Machine-learning estimates.

A neutral Pd vacancy in Mo3PdP (space group P-4m2) (Pd-rich) was studied in ML-r2SCAN meta-GGA, where its defect formation enthalpy ΔH<sub>f</sub> equals 1.60 eV. Within ML-r2SCAN+rVV10, monoclinic SnPrNaSe<sub>3</sub> (space group C2, no. 5) is found to have an effective hole mass of 0.59 m₀. Pt2Te3 on H-terminated diamond(110) was studied in ML-r2SCAN with HSE06 band edges (remark: this method failed a lab check), where its n-SBH equals 4.91 eV. Within ML-r2SCAN+U, triclinic CoRa<sub>3</sub>Sb<sub>2</sub>O<sub>9</sub> (space group P-1, no. 2) (remark: without LO-TO splitting) is found to have a maximum zone-center phonon frequency (no LO-TO splitting) of 707 cm-1.